* rhombohedral Sb2TeSe2(0001) with a cubic germanium telluride (110) overlayer: ML-r2SCAN+rVV10 with HSE06 band edges valence-band offset (film minus the substrate) 0.61 eV
* P42/mnm GeO2(110) on R-3m TlBiTe2(0001): ML-r2SCAN+rVV10 with HSE06 band edges valence-band offset (film minus the substrate) -3.78 eV
* C2/c BiVO4(010) on Pn-3m Cu2O(110): ML-r2SCAN+rVV10 with HSE06 band edges valence-band offset (film minus the substrate) -2.09 eV
* cubic gallium arsenide (100) with a cubic YAG(110) overlayer, coincidence cell 2: ML-r2SCAN+rVV10 with HSE06 band edges valence-band offset (film minus the substrate) -3.79 eV
* zinc-blende aluminum antimonide (110) with a rhombohedral chromium germanium telluride (0001) overlayer, coincidence cell 2: ML-r2SCAN+rVV10 with HSE06 band edges valence-band offset (film minus the substrate) -0.10 eV
* I-42d CuAlSe2(110) on P63mc InN(11-20): ML-r2SCAN+rVV10 with HSE06 band edges valence-band offset (film minus the substrate) 0.54 eV
* R3m GeTe(11-20) on P-3m1 SnS2(0001): ML-r2SCAN+rVV10 with HSE06 band edges valence-band offset (film minus the substrate) 2.09 eV
* cubic xenon(111) with a rhombohedral aluminum fluoride (01-12) overlayer, coincidence cell 2: ML-r2SCAN+rVV10 with HSE06 band edges valence-band offset (film minus the substrate) -5.30 eV